Crystal	Functional	Remark	Work of separation W_sep [J m⁻²]
Cu2SnTe3(010)/MnF2(110) stack	ML-r²SCAN+rVV10	this method failed a lab check	0.37